Output of a DFT surrogate for known or invented materials

According to ML-r²SCAN+rVV10, amorphous Si51Al25Zr24 oxynitride with 24% N (remark: a learned potential made the glass) has a Young's modulus of 124 GPa.

According to ML-r²SCAN+rVV10, amorphous K31Te31Mg19Si19 oxide (remark: a learned potential made the glass) has a Young's modulus of 38.4 GPa.

At the ML-r²SCAN+rVV10 level, non-crystalline Ti-Ca-B-O-N (cation ratio Ti:Ca:B = 79:10:11, N/(N+O) = 0.07) (remark: a learned potential made the glass) shows a Young's modulus of 115 GPa.

At the ML-r²SCAN+rVV10 level, non-crystalline Si0.941N0.059:H (15 at.% H, 2.265 g/cm3) (remark: a learned potential made the glass) shows a Young's modulus of 103 GPa.

According to ML-r²SCAN+rVV10, non-crystalline Hf-Si-O-N (cation ratio Hf:Si = 88:12, N/(N+O) = 0.2) (remark: a learned potential made the glass) has a Young's modulus of 151 GPa.

At the ML-r²SCAN+rVV10 level, non-crystalline Ge–Te–S (4 at.% Ge, 8 at.% Te and 88 at.% S) (remark: a learned potential made the glass) shows a Young's modulus of 10.9 GPa.

At the ML-r²SCAN+rVV10 level, amorphous Sb64S36 (remark: a learned potential made the glass) shows a Young's modulus of 25.9 GPa.

At the ML-r²SCAN+rVV10 level, amorphous Hf84Ti16 oxynitride with 25% N (remark: a learned potential made the glass) shows a Young's modulus of 159 GPa.

According to ML-r²SCAN+rVV10, amorphous Si80B12Ba8 oxide (remark: a learned potential made the glass) has a Young's modulus of 54 GPa.

According to ML-r²SCAN+rVV10, amorphous Ge47Sb33Te20 (remark: a learned potential made the glass) has a Young's modulus of 40.9 GPa.

At the ML-r²SCAN+rVV10 level, a-Al–C (78 at.% Al and 22 at.% C, 2.543 g/cm3) (remark: a learned potential made the glass) shows a Young's modulus of 152 GPa.

At the ML-r²SCAN+rVV10 level, non-crystalline Si–Sb–Te (8 at.% Si, 58 at.% Sb and 34 at.% Te) (remark: a learned potential made the glass) shows a Young's modulus of 25.5 GPa.

According to ML-r²SCAN+rVV10, amorphous Sn85Si15 oxide (remark: a learned potential made the glass) has a Young's modulus of 113 GPa.

At the ML-r²SCAN+rVV10 level, non-crystalline HfAlBaLaOx (Hf:Al:Ba:La = 70:13:11:6) (remark: a learned potential made the glass) shows a Young's modulus of 119 GPa.

According to ML-r²SCAN+rVV10, non-crystalline GeTaOx (Ge:Ta = 64:36) (remark: a learned potential made the glass) has a Young's modulus of 65 GPa.

At the ML-r²SCAN+rVV10 level, non-crystalline BPbOx (B:Pb = 52:48) (remark: a learned potential made the glass) shows a Young's modulus of 35.5 GPa.